Estimated by a model fitted to DFT

[ML-predicted r²SCAN+rVV10] Cu2ZnSnS4(100) (I-4)/PbTe(100) (Fm-3m): W_sep = 0.42 J m⁻²
[ML-predicted r²SCAN+rVV10] HfS3(001) (P21/m)/InP(110) (F-43m): W_sep = 0.24 J m⁻²
[ML-predicted r²SCAN+rVV10] Tl(10-10) (P63/mmc)/La2Si2O7(001) (P21/c) (remark: this method failed a lab check: work of separation): W_sep = 0.57 J m⁻²
[ML-predicted r²SCAN+rVV10] Fm-3m Au(100) on Pnma PtGe(011): W_sep = 2.14 J m⁻²
[ML-predicted r²SCAN+rVV10] Pm-3m TmAu(110) on Pn-3m Cu2O(110) (remark: this method failed a lab check: work of separation): W_sep = 3.02 J m⁻²
[ML-predicted r²SCAN+rVV10] HfMo2(110) (Fd-3m)/MgSc2S4(110) (Fd-3m) (remark: this method failed a lab check: work of separation): W_sep = 2.33 J m⁻²
[ML-predicted r²SCAN+rVV10] Cu(100) (Fm-3m)/YSi2(10-10) (P6/mmm): W_sep = 2.67 J m⁻²
[ML-predicted r²SCAN+rVV10] P4/mmm CuAu(110) on Pm-3m ZrRu(110): W_sep = 3.46 J m⁻²
[ML-predicted r²SCAN+rVV10] Cu(111) (Fm-3m)/NdMg2(100) (Fd-3m): W_sep = 2.32 J m⁻²
[ML-predicted r²SCAN+rVV10] R-3m RbDyO2(0001) on F-43m SiC(111)B: W_sep = 0.68 J m⁻²
[ML-predicted r²SCAN+rVV10] W5Si3(110) (I4/mcm)/Tm(10-11) (P63/mmc): W_sep = 3.63 J m⁻²
[ML-predicted r²SCAN+rVV10] HoS(100) (Fm-3m)/RbBr(100) (Fm-3m) (remark: this method failed a lab check: work of separation): W_sep = 0.39 J m⁻²
[ML-predicted r²SCAN+rVV10] SiTe2(0001) (P-3m1)/Cu3Au(110) (Pm-3m): W_sep = 1.44 J m⁻²
[ML-predicted r²SCAN+rVV10] ZrTe(10-11) (P-6m2)/HfH2(112) (I4/mmm): W_sep = 2.38 J m⁻²
[ML-predicted r²SCAN+rVV10] TaRu(101) (P4/mmm)/PrHg(110) (Pm-3m): W_sep = 2.82 J m⁻²
[ML-predicted r²SCAN+rVV10] BaTiO3(100) (P4mm)/Al2O3(100) (C2/m): W_sep = 2.05 J m⁻²
[ML-predicted r²SCAN+rVV10] Fm-3m AcH2(111) on Imm2 Cu2SnTe3(010): W_sep = 1.34 J m⁻²
[ML-predicted r²SCAN+rVV10] ScSb(100) (Fm-3m)/NbGa3(001) (I4/mmm): W_sep = 1.73 J m⁻²
[ML-predicted r²SCAN+rVV10] Ni3Si(110) (Pm-3m)/SnO2(110) (P42/mnm) (remark: this method failed a lab check: work of separation): W_sep = 2.14 J m⁻²
[ML-predicted r²SCAN+rVV10] ZrRu(111) (Pm-3m)/Ni2Ge(100) (Pnma): W_sep = 4.03 J m⁻²
[ML-predicted r²SCAN+rVV10] Ca4Sb2O(001) (I4/mmm)/LiOH(001) (P4/nmm): W_sep = 0.48 J m⁻²
[ML-predicted r²SCAN+rVV10] MoTe2(001) (P21/m)/TcP3(100) (Pnma) (remark: this method failed a lab check: work of separation): W_sep = 0.45 J m⁻²
[ML-predicted r²SCAN+rVV10] Cmcm YSi(001) on Cmcm Pd3S(001): W_sep = 3.44 J m⁻²
[ML-predicted r²SCAN+rVV10] AgScSe2(0001) (P-3m1)/La3TaO7(110) (Cmcm): W_sep = 1.62 J m⁻²